Estimated by a model fitted to DFT

When Fe migration by the interstitial mechanism in Si2N2O (space group Cmc21) (orthorhombic, charge +1) is calculated with ML-r²SCAN, the migration barrier is 0.49 eV. We ran surrogate r²SCAN on migration of the gold interstitial in orthorhombic YF$_3$ (1+ charge state) and found that its migration barrier is 1.11 eV. We ran ML-HSE on migration of the hafnium interstitial in rhombohedral LiTaO$_3$ (4+ charge state) and found that its migration barrier is 3.48 eV. We ran ML-estimated HSE on migration of the gold interstitial in diamond-cubic Si (1- charge state) and found that its migration barrier is 0.61 eV. When the sulfur–vacancy pair moving on the oxygen sublattice in tetragonal SnO (neutral charge state) is calculated with estimated HSE, the migration barrier is 2.11 eV. When migration of the boron interstitial in α-quartz SiO$_2$ (1+ charge state) is calculated with surrogate r²SCAN, the migration barrier is 1.69 eV. When migration of the fluorine interstitial in bixbyite Sc$_2$O$_3$ (1+ charge state) is calculated with surrogate r²SCAN, the migration barrier is 2.22 eV. We ran ML-predicted r²SCAN on the rhenium–vacancy pair moving on the carbon sublattice in 3C-SiC (1- charge state) and found that its migration barrier is 4.43 eV. We ran ML-estimated r²SCAN on migration of the tantalum interstitial in zincblende ZnS (neutral charge state) and found that its migration barrier is 1.15 eV. We ran ML-predicted HSE on migration of the silicon interstitial in wurtzite AlN (2+ charge state) and found that its migration barrier is 1.14 eV. We ran ML-estimated r²SCAN on migration of the boron interstitial in rhombohedral LaAlO$_3$ (1- charge state) and found that its migration barrier is 1.89 eV. We ran estimated r²SCAN on migration of the molybdenum interstitial in zincblende BAs (4+ charge state) and found that its migration barrier is 2.85 eV. We ran surrogate r²SCAN on Bi migration by the interstitial mechanism in HfO2 (space group P21/c) (monoclinic, charge +3) and found that its migration barrier is 2.38 eV. We ran surrogate r²SCAN on migration of the lithium interstitial in bulk 2H-WS$_2$ (1+ charge state) and found that its migration barrier is 0.6 eV. We ran ML-estimated HSE on migration of the aluminum interstitial in α-quartz GeO$_2$ (1- charge state) and found that its migration barrier is 2.03 eV. When As migration by the interstitial mechanism in ZnTe (space group F-43m) (zinc-blende, charge 0) is calculated with surrogate r²SCAN, the migration barrier is 0.34 eV. We ran ML-estimated HSE on the germanium–vacancy pair moving on the magnesium sublattice in rocksalt MgO (neutral charge state) and found that its migration barrier is 2.58 eV. We ran ML-estimated r²SCAN on the platinum–vacancy pair moving on the nitrogen sublattice in WC-type TaN and found that its migration barrier is 4.92 eV. We ran surrogate r²SCAN on migration of the nickel interstitial in ordered zincblende SiGe (neutral charge state) and found that its migration barrier is 0.5 eV. When the gallium–vacancy pair moving on the carbon sublattice in rocksalt TaC is calculated with ML-r²SCAN, the migration barrier is 4.25 eV. When the cadmium–vacancy pair moving on the platinum sublattice in fcc Pt is calculated with surrogate r²SCAN, the migration barrier is 1.53 eV. When migration of the vanadium interstitial in monoclinic ZrO$_2$ (5+ charge state) is calculated with ML-HSE, the migration barrier is 1.96 eV. We ran estimated r²SCAN on migration of the gallium interstitial in β-Si$_3$N$_4$ (3+ charge state) and found that its migration barrier is 0.1 eV.